- Gd7LuIn2Sb2N4 (Fmm2): ML-r2SCAN predicted energy band gap 0.00 eV
- KLiLuF5 (C2/c): ML-r2SCAN predicted energy band gap 7.24 eV